Surrogate-model predictions

ML-estimated r²SCAN+rVV10 gives cubic CuBr (110) covered by orthorhombic Pt2Ge3 (001) (remark: this method failed a lab check: work of separation) a work of separation of 0.69 J/m².
ML-estimated r²SCAN+rVV10 gives orthorhombic CaNb2O6 (010) covered by orthorhombic Si2N2O (110) a work of separation of 2.2 J/m².
ML-estimated r²SCAN+rVV10 gives monoclinic TiS3 (001) covered by orthorhombic Ge2ON2 (110) a work of separation of 0.36 J/m².
ML-estimated r²SCAN+rVV10 gives rhombohedral B13C2 (0001) covered by monoclinic MoO2 (010) a work of separation of 4.09 J/m².
ML-estimated r²SCAN+rVV10 predicts that orthorhombic CaAg (001) covered by hexagonal Lu (10-10) has a work of separation of 1.83 J/m².
ML-estimated r²SCAN+rVV10 predicts that hexagonal TiSe (10-10) covered by cubic TaN (100) has a work of separation of 1.17 J/m².
ML-estimated r²SCAN+rVV10 gives C2/c LiTa3O8(110) on Fm-3m TbN(100) a work of separation of 0.96 J/m².
ML-estimated r²SCAN+rVV10 predicts that Pm-3m VTc(111) on P-3m1 Ge2As2Te5(0001) (remark: this method failed a lab check: work of separation) has a work of separation of 2.53 J/m².
ML-estimated r²SCAN+rVV10 gives orthorhombic ZrTe5 (010) covered by cubic Ir (111) a work of separation of 1.2 J/m².
ML-estimated r²SCAN+rVV10 predicts that cubic Rb2SnCl6 (111) covered by cubic Nb3Au (111) (remark: this method failed a lab check: work of separation) has a work of separation of 1.77 J/m².
ML-estimated r²SCAN+rVV10 predicts that cubic CaF2 (111) covered by cubic CoAl (111) (remark: this method failed a lab check: work of separation) has a work of separation of 1.19 J/m².
ML-estimated r²SCAN+rVV10 predicts that tetragonal CoPt (001) covered by orthorhombic Cu3Ge (001) has a work of separation of 3.7 J/m².
ML-estimated r²SCAN+rVV10 gives cubic TmAu (111) covered by W (110) (Im-3m) a work of separation of 3.22 J/m².
ML-estimated r²SCAN+rVV10 gives Pa-3 MgSe2(100) on Fm-3m PbSe(110) a work of separation of 0.4 J/m².
ML-estimated r²SCAN+rVV10 gives cubic K2Se (110) covered by cubic Cu3Au (110) (remark: this method failed a lab check: work of separation) a work of separation of 1.05 J/m².
ML-estimated r²SCAN+rVV10 predicts that tetragonal Cr5B3 (001) covered by orthorhombic CoGe2 (201) has a work of separation of 4.49 J/m².